| Compound | Space group | Method | n_max − n_min |
|---|---|---|---|
| CsPrGeSe4 | P21 | ML-HSE | 0.29 |